At the ML-r2SCAN meta-GGA level, HfTi3Al3 (space group P6_3/m) shows an energy of the lowest plasmon mode of 16.4 eV.
At the ML-r2SCAN+rVV10 shifted to the HSE06 gap level, Mg3ZnSe4 (space group P-43m) shows a direct absorption onset at α = 1 μm⁻¹ of 3.31 eV.
At the ML-r2SCAN+rVV10 level, ZnS2O5 (space group P-1) shows an electron density-of-states effective mass of 3.5 m0.
According to ML-r2SCAN meta-GGA, Mg8In2Ga (space group C2/m) has a resistivity–mean free path product (ρλ) of 12.2 ×10⁻¹⁶ Ω m².
At the ML-r2SCAN meta-GGA level, Mo3Ge (space group Pm-3n) shows a Young's modulus E of 329 GPa.
At the ML-r2SCAN meta-GGA level, Mn7Cr2Pd3Au (space group Pm) shows an energy of the lowest plasmon mode of 11.2 eV.
According to ML-HSE06 hybrid DFT, Ca2AlBiO5 (space group Cmc2_1) has an α_el of 14.1 Å³ per formula unit.
At the ML-r2SCAN+rVV10 level, Pn-3m SiC2N4(111) on Fm-3m CaS(100) shows a minimum interfacial distance of 2.08 Å.